ML estimates for known or invented materials:

At the ML-r2SCAN meta-GGA level, Ca2GaO2N in P63mc shows an ε_∞ (r2SCAN) of 4.0.
At the ML-HSE06 hybrid DFT level, Bi2Te3 in #160 shows a high-frequency dielectric constant of 21.
At the ML-HSE06 hybrid DFT level, Na2Sm2Zr3O10 in I4/mmm shows a high-frequency dielectric constant of 3.6.
According to ML-r²SCAN+U and HSE06, Co2NbMoO6 in #12 has a high-frequency dielectric constant of 5.8.
According to ML-r2SCAN meta-GGA, Ba8Hf3ZrSe16 in #12 has a high-frequency dielectric constant of 6.9.
At the ML-r2SCAN meta-GGA level, Ru4ZnGa6Si in #3 shows an ε_∞ (r2SCAN) of 24.
At the ML-r²SCANh level, BaTi6O13 in #2 shows a high-frequency dielectric constant of 5.2.
At the ML-r2SCAN meta-GGA level, CsKSb2O4 in #5 shows a high-frequency dielectric constant of 3.3.
According to ML-r2SCAN meta-GGA, YNaOTe in #129 has a high-frequency dielectric constant of 5.4.
According to ML-r2SCAN meta-GGA, Cs2TiF6 in #164 has a high-frequency dielectric constant of 2.3.
At the ML-r2SCAN meta-GGA level, CaMgO2 in R-3m shows a high-frequency dielectric constant of 3.3.
According to ML-r2SCAN meta-GGA, HoAgTeS in P3m1 has an ε_∞ (r2SCAN) of 7.7.